Formula & Space group & Functional & Interband ε$_{2}$ at 3 eV \\
\hline
monoclinic Ca3SnRuO4 & C2/m & ML-r²SCAN+rVV10 & 4.22 \\
Ta5Ru6Zn & Cmmm & ML-r2SCAN & 28.7 \\
YRh$_{5}$Si$_{2}$ & I4/mmm, No. 139 & ML-r2SCAN & 14.9 \\
IrPd$_{8}$ & I4/mmm, No. 139 & ML-r2SCAN & 10.8 \\
RuMgZn & P4/nmm, No. 129 & ML-r2SCAN & 19.7 \\
ScMg$_{2}$Pt$_{6}$ & P6/mmm, No. 191 & ML-r2SCAN & 14.4 \\
MnTl$_{2}$N$_{3}$ & Immm, No. 71 & ML-r2SCAN & 10.5 \\
ScHf$_{2}$Ag & Pmma, No. 51 & ML-r2SCAN & 13.0 \\
Sc$_{2}$InTe$_{4}$ & Fd$\bar{3}$m, No. 227 & ML-r²SCAN+rVV10 & 9.3 \\
GeZr$_{2}$NiAg$_{2}$Al$_{3}$ & Amm2, No. 38 & ML-r2SCAN & 16.3 \\
MgTiNi & P4/nmm & ML-r2SCAN & 16.4 \\
MgHfPd$_{2}$ & Fm$\bar{3}$m, No. 225 & ML-r2SCAN & 7.76 \\